ML estimates for real and hypothetical materials (not first-principles results).

Q: What does ML-DFT-r2SCAN give for amorphous MgInOxNy (Mg:In = 53:47, O:N = 95:5) (remark: a learned potential made the glass)?
A: The DC dielectric constant is 13.4.